Approximate values: calculated results with some random noise added.

The approximate HSE number for the binding energy (positive if they attract) (between neutral defects) of the complex formed by a N-for-P substitution and an O-for-P substitution in zincblende GaP is 0.19 eV.
The binding energy (positive if they attract) (between neutral defects) for the complex formed by a F-for-O substitution and a N-for-O substitution in theta-Al2O3, according to approximate HSE, is 4.30 eV.
Approximate HSE binding energy (positive if they attract) (between neutral defects) for an oxygen–zinc divacancy in B4 ZnO: 3.71 eV.
In the case of the complex formed by a N-for-O substitution and the Cu interstitial in alpha-quartz SiO2, the binding energy (positive if they attract) (between neutral defects) from approximate HSE is 5.32 eV.
The short answer is that the approximate HSE binding energy (positive if they attract) (between neutral defects) for the complex formed by a C-for-O substitution and a Ta-for-Zr substitution in baddeleyite (ZrO2) is about 2.42 eV.
Question: For the complex formed by a N-for-O substitution and a Sr-for-Hf substitution in orthorhombic HfO2 (Pca2_1), what is the binding energy (positive if they attract) (between neutral defects) in approximate HSE? Answer: 1.80 eV.
Approximate HSE puts the binding energy (positive if they attract) (between neutral defects) for the complex formed by a F-for-O substitution and a N-for-O substitution in o-HfO2 (Pca2_1) at 3.89 eV.
For the binding energy (positive if they attract) (between neutral defects) for Cu on Zn's site next to Si on Zn's site in wurtzite ZnO (P63mc), the approximate HSE value is about 0.71 eV.
With the approximate HSE functional, the binding energy (positive if they attract) (between neutral defects) for the complex formed by a La-for-Zr substitution and a Si-for-Hf substitution in monoclinic ordered Hf0.5Zr0.5O2 (Pc, an ordered alloy) works out to 1.20 eV.
For the binding energy (positive if they attract) (between neutral defects) for the complex formed by a La-for-Al substitution and the H interstitial in alpha-Al2O3, the approximate HSE value is -0.15 eV.
The short answer is that the approximate HSE binding energy (positive if they attract) (between neutral defects) for C on N's site next to N on O's site in Si2N2O (Cmc21) is about 0.2 eV.
The approximate HSE number for the binding energy (positive if they attract) (between neutral defects) of the complex formed by substitutional In and a Si interstitial in Si-I is 2.14 eV.
Turning to the complex formed by a Be-for-In substitution and a Zn-for-In substitution in zincblende InP (remark: the host may rearrange around Be_In–Zn_In(0)), the approximate HSE binding energy (positive if they attract) (between neutral defects) amounts to 0.01 eV.
The approximate HSE number for the binding energy (positive if they attract) (between neutral defects) of the complex formed by a Mg-for-Ga substitution and a vacant N site in wurtzite GaN is about 3.74 eV.
With exchange and correlation described by approximate HSE, the binding energy (positive if they attract) (between neutral defects) for the complex formed by an Al-for-Sc substitution and an Al-for-Sc substitution in cubic Sc2O3 (Ia-3) is -0.20 eV.
Property: binding energy (positive if they attract) (between neutral defects); system: Al on Si's site next to Se on Si's site in diamond cubic Si (Fd-3m); approximate HSE value: 1.42 eV.
